Machine-learning estimates, not calculations

Crystal	Functional	Remark	Ideal work of separation (W_sep) [J/m^2]
CsGeI3(11-20) with a Co2Si(001) overlayer	ML-r2SCAN+rVV10	this method failed a lab check: work of separation	0.9
hexagonal MoTe2(0001) with a NbRh3(110) overlayer	ML-r2SCAN+rVV10	this method failed a lab check: work of separation	1.7
TiO2(112) (I4_1/amd) with a Hf5Si3(10-10) overlayer	ML-r2SCAN+rVV10	this method failed a lab check: work of separation	2.4
CdAs2(110) with a Pd2Ge(11-21) overlayer	ML-r2SCAN+rVV10	this method failed a lab check: work of separation	1.3